At the ML-r2SCAN+rVV10 level, C₁₇H₁₄N₄OS (space group P-1, triclinic) shows a shear-wave speed cs of 1.9 km s⁻¹.